Surrogate-model predictions

| Crystal | Theory | Remark | Result |
|---|---|---|---|
| I4/mcm Zr2Si(001) on Fm-3m TaC(100) | estimated r²SCAN+rVV10 | - | separation work 3.17 J/m2 |
| CrB-type NiB(111)/hexagonal Be(0001) interface | estimated r²SCAN+rVV10 | - | separation work 3.35 J/m2 |
| cubic ScPt(110)/CsCl-type HoMg(110) interface | estimated r²SCAN+rVV10 | - | separation work 2.39 J/m2 |
| Pm-3m YbPd(111) on P63/mmc LiNbO2(0001) | estimated r²SCAN+rVV10 | this method failed a lab check: work of separation | separation work 1.17 J/m2 |
| tetragonal Na3PaF8(110)/cubic GaP(110) interface | estimated r²SCAN+rVV10 | - | separation work 0.4 J/m2 |
| tetragonal AgAlSe2(101)/hexagonal AgCoO2(10-10) interface | estimated r²SCAN+rVV10 | - | separation work 1.18 J/m2 |
| rhombohedral NaLuS2(10-14)/sulvanite-type Cu3VSe4(110) interface | estimated r²SCAN+rVV10 | - | separation work 0.81 J/m2 |
| Mo-terminated rhombohedral MoB2-structured MoB2(0001) covered by Mg(0001) | estimated r²SCAN+rVV10 | this method has passed no lab check, and failed one on pairs that react | ideal work of separation (W_sep) 2.64 J/m2 |
| I4/mmm TiAl3(101) on P4/mmm TaRu(101) | estimated r²SCAN+rVV10 | - | separation work 4.07 J/m2 |
| face-centered cubic Ac(111)/trigonal SiTe2(0001) interface | estimated r²SCAN+rVV10 | - | separation work 1.95 J/m2 |
| Pnma Pt2Ge3(001) on Pm-3m LaSn3(100) | estimated r²SCAN+rVV10 | - | separation work 1.84 J/m2 |
| monoclinic Pt5Se4(001)/orthorhombic Nb3B4(001) interface | estimated r²SCAN+rVV10 | - | separation work 3.02 J/m2 |
| cubic Fe(110)/bct In(110) interface | estimated r²SCAN+rVV10 | - | separation work 2.44 J/m2 |
| tetragonal Nb5Te4(100)/cubic FeNi3(100) interface | estimated r²SCAN+rVV10 | - | separation work 1.42 J/m2 |
| cubic MgPd(110)/cubic Na2S(111) interface | estimated r²SCAN+rVV10 | this method failed a lab check: work of separation | separation work 0.46 J/m2 |
| face-centered cubic Au(110)/hexagonal YB2(10-11) interface | estimated r²SCAN+rVV10 | - | separation work 2.78 J/m2 |
| β-Co(110)/quartz-type AlAsO4(10-12) interface | estimated r²SCAN+rVV10 | this method failed a lab check: work of separation | separation work 2.11 J/m2 |
| cubic V3Si(100)/hexagonal Mg(0001) interface | estimated r²SCAN+rVV10 | - | separation work 2.16 J/m2 |
| tetragonal Ta2B(001)/body-centered cubic Nb(111) interface | estimated r²SCAN+rVV10 | - | separation work 4.68 J/m2 |
| cubic InP(111)B/rhombohedral Ca2PI(0001) interface | estimated r²SCAN+rVV10 | - | separation work 0.26 J/m2 |
| P4/nmm PrOI(001) on P213 OsSi(100) | estimated r²SCAN+rVV10 | - | separation work 0.59 J/m2 |
| trigonal BaMg2Sb2(0001)/cubic CdS(111)B interface | estimated r²SCAN+rVV10 | - | separation work 1.04 J/m2 |
| B2 PrHg(110)/cubic Si(110) interface | estimated r²SCAN+rVV10 | this method failed a lab check: work of separation | separation work 2.45 J/m2 |
| cubic FeRh(100)/monoclinic Ba2TiO4(010) interface | estimated r²SCAN+rVV10 | this method failed a lab check: work of separation | separation work 0.79 J/m2 |
| Pnma LaBO3(100) on Cmc21 Bi2SiO5(110) | estimated r²SCAN+rVV10 | - | separation work 1.05 J/m2 |
| cubic Co2MnSi(111)/tetragonal PbTiO3(100) interface | estimated r²SCAN+rVV10 | this method failed a lab check: work of separation | separation work 2.09 J/m2 |
| monoclinic NbSe3(001)/cubic Si(111) interface | estimated r²SCAN+rVV10 | this method failed a lab check: work of separation | separation work 1.76 J/m2 |
| orthorhombic Pd3Te2(110)/α-W(111) interface | estimated r²SCAN+rVV10 | - | separation work 3.85 J/m2 |
| C15 PrPt2(111)/L12 ScRh3(111) interface | estimated r²SCAN+rVV10 | - | separation work 3.8 J/m2 |
| orthorhombic Nb2B3(010)/tetragonal HgCdTe2(100) [zincblende (110)] interface | estimated r²SCAN+rVV10 | this method failed a lab check: work of separation | separation work 2.2 J/m2 |
| orthorhombic PdSi(111)/orthorhombic CuTe(001) interface | estimated r²SCAN+rVV10 | - | separation work 0.81 J/m2 |
| B2 YbIn(110)/hexagonal MoC(10-11) interface | estimated r²SCAN+rVV10 | - | separation work 2.6 J/m2 |